Surrogate-model predictions

Compound & Functional & Remark & Work of separation [J/m²] \\
\hline
Re(0001) on Ta2O5(110) (B-type pentoxide structure) & ML-predicted r2SCAN+rVV10 & this method failed a lab check: a work of adhesion's change between two substrates & 1.64 \\
Ca-ended CaTiO$_3$ (010) covered by Sc (0001) & ML-predicted r2SCAN+rVV10 & this method failed a lab check: a work of adhesion's change between two substrates & 1.77 \\
Ta$_2$B (001) on top of Cu$_2$SnTe$_3$ (010) & ML-predicted r2SCAN+rVV10 & - & 2.53 \\
Sb (0001) on top of Pt$_3$Ge (101) & ML-predicted r2SCAN+rVV10 & - & 1.39 \\
Nb$_3$Ge (100) on top of BaHI (001) & ML-predicted r2SCAN+rVV10 & this method failed a lab check: work of separation & 0.58 \\
TaN-ended Ta$_2$N ($\bar{1}$2$\bar{1}$1) covered by RuAl (110) & ML-predicted r2SCAN+rVV10 & this method has passed no lab check, and failed one on pairs that react & 4.39 \\
Pt$_2$Si (101) on top of LaNbO$_4$ (010) & ML-predicted r2SCAN+rVV10 & this method failed a lab check: work of separation & 0.62 \\
LaYO$_3$ (001) on top of KDyS$_2$ (10$\bar{1}$4) & ML-predicted r2SCAN+rVV10 & - & 1.03 \\
YH$_2$ (111) on top of HfS$_2$ (0001) & ML-predicted r2SCAN+rVV10 & this method failed a lab check: work of separation & 1.54 \\
Fm-3m Ni(110) on P2/c ScTaO4(010) & ML-predicted r2SCAN+rVV10 & this method failed a lab check: work of separation & 1.45 \\
Mo$_3$Si (100) on top of LiTl (100) & ML-predicted r2SCAN+rVV10 & - & 2.42 \\
NiB (111) on top of ScNi$_2$ (110) & ML-predicted r2SCAN+rVV10 & - & 4.28 \\